Values estimated by a neural network (not first-principles results)

Te₅B₄ (space group I4/m) by ML-DFT-r2SCAN -> theoretical density 5.5 g/cc
AlSiO2 (space group P-3) by ML-r2SCAN+rVV10 -> theoretical density 2.9 g/cc
La₂NS (space group I4/mcm) by ML-DFT-r2SCAN -> theoretical density 6.0 g/cc
In₂Sc₃Al₂ (space group C2/m) by ML-DFT-r2SCAN -> theoretical density 4.7 g/cc
KAcSiS₄ (space group P2₁/m) by ML-r2SCAN+rVV10 -> theoretical density 3.8 g/cc
CsBa₃Sn₅SbO₁₆ (space group P2₁/m) by ML-DFT-r2SCAN -> theoretical density 6.0 g/cc
FePtSi₂ (space group Cmc2₁) by ML-DFT-r2SCAN -> theoretical density 10 g/cc
SnCdO₂ (space group C2/c) by ML-DFT-r2SCAN -> theoretical density 6.6 g/cc
HfTa₂₁Co₂CuSi₃ (space group P4/nmm) by ML-DFT-r2SCAN -> theoretical density 15 g/cc
CdCa₃CrON₄ (space group P1) by ML-r2SCAN+rVV10 -> theoretical density 4.2 g/cc
Pt₂Sb₃ (space group R-3m) by ML-rev-vdW-DF2 -> theoretical density 11 g/cc
Mo2Al3Ge2 (space group Amm2) by ML-DFT-r2SCAN -> theoretical density 6.4 g/cc